| Compound | Space group | Case | Method | Remark | Result |
|---|---|---|---|---|---|
| MgMnY | Imma | (101) facet | ML-r²SCAN | - | surface energy 1.17 J/m2 |
| NiBa2TeO6 | Fm-3m | (100) facet, from the bulk band edges | ML-r²SCAN | - | ionization potential 4.15 eV |
| C10H8IN3NiO | C2/m | - | ML-r²SCAN and r²SCAN+rVV10 | - | static dielectric constant 4.26 |
| Hf5CuGeTe2As5 | I4/mmm | neutral As vacancy, As-rich | ML-r²SCAN | - | formation energy 2.47 eV |
| Mo | Im-3m | dilute Rh solute | ML-r²SCAN | - | heat of solution from its element 0.60 eV |
| Sn2Cu3Si3P6 | I-43m | interstitial Si diffusion, ion charge: 2, path: the easiest | ML-HSE06 on a learned potential's paths | - | migration barrier 0.70 eV |
| Ga2Rh3Sb | Cmc2_1 | (100) facet | ML-r²SCAN | - | work function 4.54 eV |
| lead selenide | Fm3̄m, No. 225 | terbium substituting for lead | ML-HSE | further charges may be stable; 4f levels left out | transition level above valence band (+1/0) 0.73 eV |
| Rh3Ag/amorphous HfO2, interfacial oxygen 2 nm⁻² | - | - | ML-r²SCAN | a learned potential made the glass | unrelaxed work of separation 1.87 J/m² |
| SrCa5O6 | C2/m | (10-1) surface, from the bulk band edges | ML-HSE | - | ionization potential 4.89 eV |
| RuMo2Nb3 | P-3m1 | - | ML-r²SCAN | - | plasma frequency 5.55 eV |
| Cu2Zn3Y5 | P3_121 | (10-10) facet | ML-r²SCAN | - | work function 3.14 eV |
| MoBi16As6O36 | P1 | - | ML-r²SCAN | - | formation energy -1.33 eV/atom |
| SiAs | P6_3/mmc | - | ML-GGA-PBEsol | - | shear modulus 23.7 GPa |
| Y3Rh9Zn2 | Immm | - | ML-r²SCAN | - | plasma frequency 3.13 eV |
| BeTe (110) (F-43m)/BaTe2 (100) (I4/mcm) junction | - | - | ML-r²SCAN+rVV10 with HSE06 band edges | - | valence offset (film less substrate) -0.65 eV |